| crystal | space group | theory | result |
|---|---|---|---|
| KCsB2F8 | R-3 | ML-r²SCAN+rVV10 shifted to the HSE06 gap | static index of refraction (electronic only) 1.379 |
| Mg4OSeS2 | I-42m | ML-r²SCAN+rVV10 and r²SCAN | effective d_33 along the optimum direction 6.6 pC/N |
| plutonium selenide Pu4Se3 | R-3m | ML-r²SCAN+rVV10 | g(E_F) 0.710 per eV per atom |
| Cs2K14Zn7CdH32 | P2/m | ML-r2SCAN | hole density-of-states effective mass 4.3 m0 |
| La-Cu-Ni-Au compound La12Cu8Ni3Au | P3m1 | ML-r2SCAN | elastic stiffness constant C44 14.4 GPa |
| K2CeAcS4 | P2/m | ML-r²SCAN+rVV10 | hole density-of-states effective mass 19.3 m0 |
| La6CoCl10 | P-1 | ML-r²SCAN+rVV10 and HSE06 | refractive index 2.31 |
| Sc-Pd-In compound Sc2Pd2In | Immm | ML-r2SCAN | product of resistivity and electron mean free path along the most favourable axis 10.1 ×10⁻¹⁶ Ω m² |
| Mg2Si2As3P | C2 | ML-r2SCAN | splitting between the lowest and second-lowest conduction bands 0.54 eV |
| Ni-Ir-Cu compound Ni6IrCu5 | Immm | ML-r2SCAN | largest intraband plasma frequency 4.00 eV |
| BaNi2In8O15 | Cmc21 | ML-r²SCAN+U | largest sphere-integrated spin magnetic moment 1.72 μB |
| BaFe5Ga2 | Immm | ML-r2SCAN | product of resistivity and electron mean free path along the most favourable axis 15.0 ×10⁻¹⁶ Ω m² |